| Compound | Space group | Theory | Result |
|---|---|---|---|
| monoclinic CuNOF4 | P21/m | ML-r2SCAN | mean electron mass 7.6 m_e |
| orthorhombic NbLuSi2B3 | Cmmm | ML-PBEsol + SOC | phonon-limited resistivity at 300 K 20.3 μΩ cm |